Surrogate-model predictions for real and hypothetical materials

compound	space group	system	theory	result
orthorhombic La6Ge12Te4Mo9Ir2	Pnma	-	ML-DFT (r2SCAN)	66 component of the elastic stiffness tensor in Voigt notation 69.2 GPa
ScGaNb	Cmmm	-	ML-DFT (r2SCAN)	ρ × λ (best axis) 11.6 ×10⁻¹⁶ Ω m²
orthorhombic SrErAgSi3	Fmmm	-	ML-DFT (r2SCAN)	light transmittance τ_v of a 10 nm layer 27.8 %
orthorhombic KNa4GeAs3	Pnma	-	ML-r²SCAN + SOC	valence-band spin-splitting energy 0.00 meV
Sc6RhO2	P-62m	-	ML-DFT (r2SCAN)	⟨ε_2^inter⟩ (800–2500 nm) 31.0
orthorhombic CoNi4Zn2Si8	C222	-	ML-DFT (r2SCAN)	Im ε_inter at ħω = 3 eV 17.6
Mn6NiPdAl2	P4/mmm	-	ML-DFT (r2SCAN)	13 component of the elastic stiffness tensor in Voigt notation 86 GPa
MnAu8Ga2	C2/m	-	ML-DFT (r2SCAN)	colour parameter L* 85.6
(001)-oriented tetragonal LaIr2Ge2 surface	I4/mmm	-	ML-DFT (r2SCAN)	direction-averaged surface stress (tensile positive) 0.86 N/m
Ga0.4375In0.5625Sb/Zn0.5625Cd0.3125Mg0.125S0.3125Se0.6875 on a (001) InAs0.8Sb0.2 substrate	-	-	ML-HSE06 + SOC	predicted E_g(Zn0.5625Cd0.3125Mg0.125S0.3125Se0.6875) 1.22 eV
Ca3BeGe6As8	P-1	-	ML-r²SCANh, of the electrons alone, at long wavelengths	optical anisotropy Δn 0.241
Cu2FeMo	I-4m2	-	ML-DFT (r2SCAN)	atomization energy per atom with SOC 4.31 eV per atom
hexagonal ZrCr3Si2	P6_3/mmc	-	ML-DFT (r2SCAN)	magnetic moment 0.001 Bohr magnetons per atom
CuPdBi3	P21/m	-	ML-r²SCAN+rVV10	plasmonic quality factor −ε_1/ε_2 at 633 nm 0.50
Ca3Cd3SeS6O	P21/m	at 300 K	ML-r²SCAN+rVV10	median mean free path of heat carriers 13.1 nm
triclinic VSi2Te8IrPb7	P-1	-	ML-hybrid DFT (HSE06)	volume per atom 31.9 Å³/atom
BaSr2NdSbO7	P21/c	-	ML-hybrid DFT (HSE06)	high-frequency polarizability α_∞ 21.2 Å³ per formula unit
triclinic Ce4V5O10	P1	-	ML-r²SCAN+U	min(E_non-FM) − E_FM -101 meV per magnetic atom
(10-11)-oriented trigonal Ca2ZnF6 surface	P-31m	-	ML-r²SCAN+rVV10	direction-averaged surface stress (tensile positive) 0.48 N/m
triclinic ScCo2Sn2	P1	-	ML-DFT (r2SCAN)	density of states at the Fermi energy including spin-orbit interaction 0.371 per eV per atom
TaP4O4Cl5	P-4m2	-	ML-hybrid DFT (HSE06)	predicted direct gap E_g,dir with spin-orbit coupling included 2.91 eV
YZrF7	P212121	-	ML-r²SCAN shifted to the HSE06 gap	birefringence at 589 nm 0.0139
orthorhombic Cs2Zn3GeSb4	C222	-	ML-r²SCAN+rVV10	volume-normalized absorption cross section of a small nanosphere in water (700–1350 nm) 1.67 μm²/μm³
monoclinic Pb4HfO6	Cc	-	ML-DFT (r2SCAN)	largest squared electromechanical coupling factor for thickness-shear vibration 7.3 %